Neural-network predictions for materials that may not exist.

With ML-r²SCAN, we obtain for the Sr4Pd9Pb6O30 (10-12) surface (P6/mmm, #191) an adsorption energy of CH3 calculated with the r²SCAN functional of -0.66 eV.
With ML-r²SCAN, we obtain for the La4Si8Os3W (001) surface (P2/m, #10) a vacuum work function of 3.61 eV.
With ML-r2SCAN with HSE06 band edges, we obtain for boron phosphide (001) with a Zr5Si3 overlayer (remark: this method failed a lab check) an n-SBH of 0.96 eV.
With ML-r²SCAN, we obtain for amorphous Ti63Sn11S9Se17 (remark: a learned potential made the glass) an εs of 17.7.
Calculations on V_O in Mn5(AsO4)3Cl (P6_3/m, #176) with ML-r2SCAN with HSE06 band edges (remark: further charges may be stable) yield a (0/1+) donor level above the valence band of 0.94 eV.
Calculations on Sc4O2Se (R-3m, #166) with ML-r²SCAN yield a ΔHf of -2.20 eV/atom.
Calculations on La7YO8Te2Se2 (Amm2, #38) with ML-r2SCAN+rVV10 yield a modulus of rigidity of 39.3 GPa.
With ML-r2SCAN+rVV10, we obtain for YScNpO6 (P-31c, #163) a bulk elastic modulus of 149 GPa.
With ML-r²SCAN, we obtain for NaVO3 (Amm2, #38) a conduction-band effective mass of 1.57 m_e.
With ML-r²SCAN, we obtain for Fe7O12 (Im-3, #204) a bulk elastic modulus of 190 GPa.
Calculations on copper interstitial migration in Cu3TaAgSe3 (R3m, #160) (ion charge: 1, path: the easiest) with ML-HSE06 on a learned potential's paths yield a migration energy ΔEm of 0.20 eV.
With ML-r²SCAN, we obtain for the (001) surface of K2Pr4O2Cl9 (P21/m) a γ_surf of 0.19 J m-2.
Calculations on a tetragonal VNi3(001)/orthorhombic calcium zirconate (001) Schottky contact with ML-r2SCAN+rVV10 with HSE06 band edges (remark: this method failed a lab check) yield an n-SBH of 1.26 eV.
Calculations on a-Ag0.39Si0.34Sb0.15Te0.12 with ML-r2SCAN with HSE06's shift (remark: a learned potential made the glass; this method failed a lab check) yield a predicted band gap energy by the Tauc method of 0.57 eV.
Calculations on the (01-15) surface of MgGe(SO4)3 (R3c) with ML-r²SCAN yield an ionization potential (IP) of 8.19 eV.
Calculations on Pnma NiGe(001) on Pmna PbP2O6(010) with ML-r2SCAN+rVV10 (remark: this method failed a lab check) yield a work of separation of 0.37 J m-2.
With ML-r2SCAN+rVV10, we obtain for the InGa3S5 (01-15) surface (R32, #155) an ionization potential (IP) of 5.78 eV.
With ML-r2SCAN+rVV10, we obtain for a-Y0.45Si0.37Zn0.18O1.59 (remark: a learned potential made the glass) a Young modulus of 97 GPa.
With ML-r²SCAN, we obtain for the DyYH2O2 (201) surface (P4/nmm, #129) a γ_surf of 0.92 J m-2.
Calculations on Na9Ga2SbSe3N2 (Pc, #7) with ML-r²SCAN yield an effective hole mass of 2.15 m_e.
Calculations on Cu2Sn (Pnma, #62) with ML-r²SCAN yield an electrical resistivity at 300 K of 10.8 μΩ-cm.
With ML-r²SCAN, we obtain for amorphous hafnium silicate with a Ba3Ca overlayer (remark: a learned potential made the glass) a work of separation with slabs frozen at the interface geometry of 2.67 J m-2.
With ML-r²SCAN, we obtain for the Ag2HfO3 (010) surface (P2_12_12_1, #19) (from the bulk band edges) an ionization potential (IP) of 5.70 eV.
Calculations on a cubic AuZn(100)/hexagonal potassium antimonide (0001) Schottky contact with ML-r2SCAN+rVV10 with HSE06 band edges (remark: this method failed a lab check) yield an n-SBH of 0.04 eV.
Calculations on CaNdFeSnO6 (Pc, #7) with ML-r2SCAN+U and HSE06 yield a static εr of 20.9.
Calculations on gallium nitride (0001) with a zirconium carbide overlayer with ML-r²SCAN yield an interfacial energy σ of 0.14 J m-2.
Calculations on iron-site vanadium in Fe2Si2O7 (P2_1/c, #14) with ML-r2SCAN with HSE06 band edges (remark: further charges may be stable) yield a (1-/0) acceptor level above the valence band of 3.80 eV.
Calculations on MgB2O4 (R-3, #148) with ML-r²SCAN yield a bulk elastic modulus of 198 GPa.
With ML-r2SCAN+rVV10 with HSE06 band edges, we obtain for Sb_Se in As2Se3 (P2_1/c, #14) (remark: further charges may be stable) a (0/1+) donor level above the valence band of 0.64 eV.
With ML-r²SCAN, we obtain for H29C26SN7O4 (P1, #1) a static εr of 3.91.
Calculations on SiGe(110) with an erbium monosilicide overlayer with ML-r²SCAN yield an interfacial energy σ of 0.82 J m-2.
Calculations on gallium antimonide/Al0.3125In0.6875As, (001) orientation, at the in-plane lattice constant of Al0.125Ga0.875Sb with ML-HSE06 with spin–orbit coupling (remark: this method failed a lab check) yield a valence band discontinuity ΔEv (positive if higher in the first layer) of 0.62 eV.